Learned estimates of DFT results for known or invented materials (not first-principles results).

| formula | space group | theory | result |
|---|---|---|---|
| CaSc3InGa2O10 | Pnma | ML-DFT (r2SCAN) | hole effective mass m_h* 2.56 m_0 |
| hexagonal Hf4C2SbP | No. 187 | ML-DFT (r2SCAN) | formation energy -1.03 eV/atom |
| Ca2Ir3PdGa4 | I4mm | ML-DFT (r2SCAN) | ω_p 3.82 eV |
| rhombohedral Ba24Bi15PaO64 | No. 160 | ML-DFT (r2SCAN) | low-frequency dielectric constant 17.9 |